README: all listed values are machine-learned estimates of what the stated method would give and should not be cited as calculations or measurements. Some random noise has been added.

We consider interstitial Al at the junction of YZn3 and Si(110) (remark: an idealized interface), for which the ML-r2SCAN bulk-to-interface segregation energy is -2.3 eV.
When the W(110)/LaAlO3(11-20) (rhombohedral perovskite structure) interface after the addition of P at an areal density of 13.6 nm^-2 (remark: not checked against measurements) is treated with ML-r2SCAN, the relaxed work of separation (cost per unit area of detaching the film, with the impurity on the more favourable face) is 0.21 J/m2.
For reference, the ML-HSE06 neutral binding energy (referenced to the two isolated neutral defects, positive if pairing is favoured) for the nearest-neighbour configuration of substitutional Ta on the Be site and a single S atom replacing O in wurtzite BeO is 0.2 eV.
Our ML-r2SCAN estimate of the segregation energy (negative when the best interface site is more stable than a site inside the semiconductor) for Sn substituting for Si at the junction of NbGe2 (CrSi2 type) and Si(110) (remark: an idealized interface) is -0.1 eV.
For a system consisting of W(110) on Ti-ended Mn5Si3-type Ti5Si3(0001) with a sheet density of 6.3e14 O atoms per cm² between them (remark: this method has passed no lab check, and failed one on pairs that react), the ML-r2SCAN+rVV10 relaxed film-substrate work of separation is about 2.13 J/m².
With ML-r2SCAN+rVV10, the relaxed work of separation (impurity left on the energetically preferred surface) for Co(0001) on rock salt-type TiN(110) with P at 0.17 monolayer coverage between them (remark: this method has passed no lab check, and failed one on pairs that react) is 2.70 J/m².
The binding energy (cost of moving the two defects far apart, all species neutral) for Hf at an interstitial site in the first coordination shell of S on the Ge sublattice in Ge (Fd-3m), according to ML-HSE06, is 1.9 eV.
The entry for the complex formed when interstitial Cr joins a vacancy with three Bi on neighbouring lattice sites in Ge records the ML-HSE06 sequential binding energy (energy with which the preformed neutral cluster holds one further neutral interstitial) as about 1.2 eV.
The ML-HSE06 number for the neutral complex binding energy of a complex of one In atom in place of a host Be atom and one H atom in an interstitial position at nearest-neighbour separation in BeO is about 0.41 eV.
The value we adopt for the ML-r2SCAN interface segregation energy of the B_Si substitutional defect at the SiGe(110) face beneath a layer of V3Ge (relaxed from COD 1538974) (remark: an idealized interface) is about -0.9 eV.
For the work of adhesion (energy per area to part the interface into relaxed surfaces, leaving the impurity where the energy is lower) for an interface holding a sheet density of 1.3e15 H atoms per cm² between Fe(110) and baddeleyite-type ZrO2(001) (remark: this method failed a lab check: a work of adhesion's change between two substrates), the ML-r2SCAN+rVV10 value is 0.4 J/m².
Here the neutral-state binding energy for one Sb atom in place of a host C atom in the first coordination shell of Ag substituting for C in diamond is given by ML-HSE06 as 2.21 eV.
Estimated film-substrate work of separation (including relaxation, with the impurity remaining on the surface where it is more stable) for a film of RuAl(110) on β-gallia-type Al2O3(100) with Al at a coverage of 0.19 ML at the interface (remark: this method failed a lab check: a work of adhesion's change between two substrates) (ML-r2SCAN+rVV10): 0.9 J/m².
The short answer is that the ML-HSE06 binding energy (neutral pair relative to its separate neutral parts, positive if bound) for the 1NN complex of Bi at a site normally held by Hf with substitutional Br on the O site in polar orthorhombic HfO2 is about 1.63 eV.
